Sr2ZnSbP (space group #11), Li substitutional on Sr; ML-r2SCAN+rVV10 with HSE06 band edges (remark: further charges may be stable); donor level (+1/0) above Ev: 0.0 eV
CaSiP6 (space group Cmce), (001) surface, from the bulk band edges; ML-DFT-HSE06; IP: 4.6 eV
Ba2MgAs2 (space group #14), barium–arsenic anti-site defect pair, charge: 0; ML-DFT-r2SCAN; ΔE for site exchange of a nearby atom pair: 4.7 eV
film of NbZr on a-ZrO2; ML-DFT-r2SCAN (remark: a learned potential made the glass; this method failed a lab check); effective work function: 3.8 eV